* Li₂Zn₃F₈ (space group C2/m), Zn_Li, at the allowed chemical potentials that minimize its formation energy: ML-r2SCAN with HSE06 band edges (remark: further charges may be stable) formation energy with Fermi level in mid gap -0.6 eV
* Ti₂Ni₂AlBi (space group I-42d), Pb_Bi, at the allowed chemical potentials that minimize its formation energy: ML-r2SCAN with HSE06 band edges (remark: further charges may be stable) formation energy with Fermi level in mid gap 0.5 eV
* HgSe (space group P3221), Li on Hg's site, in the growth that favours it most: ML-r2SCAN+rVV10 with HSE06 band edges (remark: further charges may be stable) formation energy with Fermi level in mid gap 0.3 eV
* BaCu4S3 (space group Pnma), interstitial Cu, in the growth that favours it most: ML-r2SCAN with HSE06 band edges (remark: further charges may be stable) formation energy with Fermi level in mid gap 1.1 eV